ML estimates for known or invented materials

Calculations on triclinic NdMoSe4Br (No. 2) with ML-r²SCAN yield a shear modulus of 13 GPa.

With ML-RPBE, we obtain for the (001) surface plane of tetragonal Cu4CrSe4 (No. 121) a work function of 5.1 eV.

With an ML model of a learned potential, we obtain for a-Si0.82Sr0.18OxNy (N/(N+O) = 0.35) a density of 3.0 g/cm³.

With ML-r2SCAN+rVV10 with HSE06 band edges, we obtain for N at the Te position (N_Te) in rhombohedral CdAlSbTe (No. 160) (remark: further charges may be stable) a transition level above valence band (0/-1) of 0.0 eV.